ML estimates (not calculations).

When PaI₂Cl₂ (space group Immm) is calculated with ML-r2SCAN+rVV10, the shear elastic modulus is 10 GPa.
When intermetallic Ag₄Zn (space group I4/m) is calculated with ML-r2SCAN, the shear elastic modulus is 25 GPa.
We ran ML-r2SCAN on intermetallic Pd₈Al₂Sn (space group Immm) and found that its shear elastic modulus is 47 GPa.
We ran ML-r2SCAN on intermetallic TiMn₃ (space group Fm3̄m) and found that its shear elastic modulus is 54 GPa.